Ga<sub>0.6875</sub>In<sub>0.3125</sub>As/Al<sub>0.25</sub>In<sub>0.75</sub>P interface on GaP(110)
functional: ML-HSE06 with spin–orbit coupling
remark: this method failed a lab check
ΔE<sub>v</sub> (In<sub>0.3125</sub>Ga<sub>0.6875</sub>As relative to In<sub>0.75</sub>Al<sub>0.25</sub>P): 0.6 eV

Au2SiS3 (P4/mmm)
functional: ML-r2SCAN meta-GGA
optical permittivity ε<sub>opt</sub>: 5.8

H<sub>18</sub>C<sub>7</sub>N<sub>11</sub>O<sub>2</sub> (Pmm2)
functional: ML-r²SCAN+rVV10
ΔE<sub>f</sub>: -0.3 eV per atom

monolayer phosphorene/Ti(10-11)
functional: ML-r²SCAN+rVV10 with HSE06 band edges
remark: this method failed a lab check
φ<sub>Bn</sub>: 0.9 eV

ordered V<sub>5</sub>Sn<sub>1.5</sub>Si<sub>1.5</sub> (Fmm2)
functional: ML-DFT (PBEsol)
shear modulus μ: 91 GPa

Ni(001) on CaTiO3(001) (orthorhombic perovskite structure)
functional: ML-r²SCAN+rVV10 with HSE06 band edges
φ<sub>Bn</sub>: 0.3 eV

Hf<sub>5</sub>Si<sub>3</sub>/GaN(0001) metal-semiconductor junction
functional: ML-r2SCAN meta-GGA
specific interface energy γ<sub>i</sub>: 0.3 J m-2

amorphous 34.7Al<sub>2</sub>O<sub>3</sub>–61.1SiO<sub>2</sub>–4.2P<sub>2</sub>O<sub>5</sub> (mol%)
functional: ML-r²SCAN+rVV10
remark: a learned potential made the glass
Young's modulus (Y): 89 GPa

copper nickel tin selenide (Cu<sub>2</sub>NiSnSe<sub>4</sub>) (C2)
functional: ML-r2SCAN meta-GGA
shear modulus μ: 24 GPa

yttrium phosphide (YP<sub>5</sub>) (P2<sub>1</sub>/m), O dopant on a P site (O<sub>P</sub>)
functional: ML-HSE06 hybrid DFT
remark: further charges may be stable
(+1/0) donor level above the valence band: 0.6 eV

CaNi2O3 (Pmmn), Ca and Ni on each other's sites, charge: 0
functional: ML-r2SCAN meta-GGA
formation energy of a close antisite pair: 1.4 eV

corundum-type Ga<sub>2</sub>O<sub>3</sub>(11−20) covered by NiAl(110)
functional: ML-r²SCAN+rVV10 with HSE06 band edges
φ<sub>Bn</sub>: 0.5 eV